As (space group R-3m), isolated Rh impurity | ML-r2SCAN+rVV10 | solution energy relative to the elemental solute 0.00 eV
Cs2BaOsO6 (space group Fm-3m), (331) surface plane | ML-RPBE | RPBE adsorption energy of H -1.06 eV
CsK7Ge4Te12 (space group C2/c) | ML-r2SCAN+rVV10 | compression modulus 15.4 GPa
Pt(001) on La2SiO5(100) (X1 oxyorthosilicate structure) | ML-r2SCAN+rVV10 (remark: this method failed a lab check) | W_sep 1.31 J m-2